{"compound": "Bi4 Ni1 Pt3 S3", "space_group": "P2₁/c, no. 14", "method": "ML-r²SCAN+rVV10", "predicted band gap [eV]": 0.00}
{"compound": "amorphous Ge₀.₃As₀.₂₅Te₀.₀₉Se₀.₃₆", "method": "ML-r²SCAN", "remark": "a learned potential made the glass", "static dielectric constant": 14.1}
{"compound": "Ca1 Cu1 Sb1(101̄0)", "space_group": "P6₃/mmc, no. 194", "method": "ML-r²SCAN", "work function [eV]": 2.71}
{"compound": "Ca2 O4 Sn1", "space_group": "Pmc2₁, no. 26", "method": "ML-PBEsol+U", "remark": "without LO-TO splitting", "highest zone-center phonon [cm-1]": 663}
{"compound": "Gd1 Li1 Se2", "space_group": "R3̄m, no. 166", "system": "vacancy on the Se sublattice", "method": "ML-HSE", "remark": "further charges may be stable", "transition level above valence band (+1/0) [eV]": 2.27}
{"compound": "Al1 C2 Ta4", "space_group": "Cmcm, no. 63", "method": "ML-r²SCAN", "formation energy [eV/atom]": -0.53}
{"compound": "B1 H6 P1(110)", "space_group": "Pmn2₁, no. 31", "method": "ML-r²SCAN+rVV10", "ionization potential [eV]": 7.51}
{"compound": "In0.1875Al0.375Ga0.4375N/Al0.375Ga0.625N on AlN(0001)", "method": "ML-HSE06 + spin-orbit coupling", "remark": "this method failed a lab check", "hole barrier from the first layer into the second [eV]": 0.32}
{"compound": "Ca1 Cl12 Mg5", "space_group": "C2/m, no. 12", "method": "ML-r²SCAN+rVV10", "predicted band gap [eV]": 6.14}
{"compound": "Ta7O12", "space_group": "C2221", "method": "ML-r²SCAN", "predicted band gap [eV]": 0.00}
{"compound": "crystalline Cr3Al on amorphous ZrO2 with 2 O/nm² between them", "method": "ML-r²SCAN", "remark": "a learned potential made the glass; this method failed a lab check", "effective work function [eV]": 4.02}
{"compound": "Lu₃Si₅/BeTe(001)", "method": "ML-r²SCAN", "interface energy [J/m²]": 0.07}